A fitted model's guesses (not first-principles results)

melt-quenched amorphous Ta-Ni-Ti (32 at.% Ni and 29 at.% Ti, balance Ta); ML-DFT (r2SCAN) (remark: a learned potential made the glass); density: 11.13 g/cm^3
glassy silicon lanthanum niobium oxide (Si0.66La0.22Nb0.12O1.95); ML-r2SCAN+rVV10 (remark: a learned potential made the glass); density: 3.58 g/cm^3